Estimates, from a fitted model

# ML-estimated band gap [eV]; ML-estimated Debye temperature θ_D [K]; ML-estimated average atomic volume [Å³]; ML-estimated linear thermal expansion coefficient [10⁻⁶/K]
CaI6La4O22: 4.41, 269, 15.96, 20
NdO3Zn: 3.81, 416, 12.18, 12
Al0.27Ga0.73CuTe2: 1.44, 227, 27.0, 9
Y2Se3: 2.22, 246, 27.8, 10
K0.5Rb1.5BaMo2O8: 4.30, 251, 18.15, 24
HoSc0.95Gd0.05O3: 5.89, 513, 12.37, 8
Na0.8K0.2I: 5.54, 152, 36.5, 43
GeO4Sm2: 3.50, 346, 15.40, 9
CoAs0.5P1.5: 0.34, 612, 13.61, 9
Rb7Si2H15: 4.04, 211, 17.72, 32
Bi3O7P: 3.29, 264, 14.65, 12
BCl4Rb: 7.16, 151, 28.0, 41
Rb0.95K0.05Li5Te3: 2.95, 228, 26.6, 30
Eu3O7Sb: 3.42, 400, 13.61, 9
Se0.95S0.05: 1.91, 150, 27.6, 32
NaInS0.53Se1.47: 2.62, 234, 23.7, 20
O12Sb4Si3: 4.69, 401, 14.48, 9
Pb0.8Zn0.2S: 1.56, 190, 25.1, 18
LuGaCl4O: 5.33, 187, 24.2, 19
CaSb2Te: 0.46, 201, 30.7, 17
CdKLaTe3: 2.00, 146, 36.1, 21
Si0.06W0.94S2: 2.11, 257, 17.99, 7.3
CsZr0.28W1.72O6: 3.45, 282, 15.87, 12
Ga5NaSe8: 2.61, 217, 25.1, 12